# Approximate values from a learned model for known or invented materials

ML-r²SCAN+rVV10 gives the TiNbTe4 homobilayer (remark: this method failed a lab check) an energy per unit area required to separate the layers of 0.371 J m-2.